Properties predicted by machine learning for materials that may not exist.

According to ML-DFT-r2SCAN, Sr2NbGaP2N2 [Pm] has an average electron effective mass of 0.54 m0.
At the ML-DFT-r2SCAN level, LiAl2AsN4 [I-42m] shows an average electron effective mass of 0.42 m0.
At the ML-DFT-r2SCAN level, CaNiCo2O6 [P63/m] shows an average electron effective mass of 6.7 m0.
According to ML-r2SCAN+rVV10, Rb4Cd3SbRhBr16 [P3121] has an average electron effective mass of 1.91 m0.
At the ML-r2SCAN+rVV10 level, C13H15AgBr2O2 [C2/c] shows an average electron effective mass of 4.1 m0.
According to ML-r2SCAN+U, SeSn3(AlO3)4 [R32] has an average electron effective mass of 0.61 m0.
According to ML-r2SCAN+U, LaCoTeO6 [P-31c] has an average electron effective mass of 5.4 m0.
At the ML-r2SCAN+rVV10 level, Rb2Cr2TiSe6 [C2/m] shows an average electron effective mass of 2.29 m0.
According to ML-DFT-r2SCAN, Zr2O(AsO4)2 [C2/m] has an average electron effective mass of 1.95 m0.
According to ML-DFT-r2SCAN, Sr2ThIn2Te3O13 [R3m] has an average electron effective mass of 1.35 m0.
According to ML-r2SCAN+rVV10, N2TeS2 [C2/m] has an average electron effective mass of 0.33 m0.
At the ML-r2SCAN+rVV10 level, AgBiS2 [P21/m] shows an average electron effective mass of 0.31 m0.
At the ML-r2SCAN+U level, Mg6Fe3GeO10 [P-3m1] shows an average electron effective mass of 1.14 m0.
According to ML-r2SCAN+rVV10, C9H10N2S2 [P-1] has an average electron effective mass of 4.0 m0.
At the ML-DFT-r2SCAN level, Y7H2O7F5 [R3] shows an average electron effective mass of 2.75 m0.
According to ML-DFT-r2SCAN, Ra2AcO3Cl [P4/nmm] has an average electron effective mass of 0.43 m0.
At the ML-DFT-r2SCAN level, CsRb2NaV2O7 [C2/m] shows an average electron effective mass of 6.3 m0.
According to ML-r2SCAN+rVV10, K2Ca2USe6 [C2/m] has an average electron effective mass of 19.0 m0.
At the ML-DFT-r2SCAN level, CsCaP3O9 [C2/c] shows an average electron effective mass of 0.51 m0.
According to ML-DFT-r2SCAN, Fr2MgBr4 [I4/mmm] has an average electron effective mass of 0.33 m0.
According to ML-r2SCAN+rVV10, ZnSr5S6 [C2/m] has an average electron effective mass of 0.45 m0.
According to ML-r2SCAN+rVV10, Al2WO6 [C2/m] has an average electron effective mass of 1.48 m0.
At the ML-r2SCAN+rVV10 level, La3CBr5 [C2/c] shows an average electron effective mass of 3.0 m0.
According to ML-DFT-r2SCAN, Sr3La6AmP2O18 [R-3] has an average electron effective mass of 9.5 m0.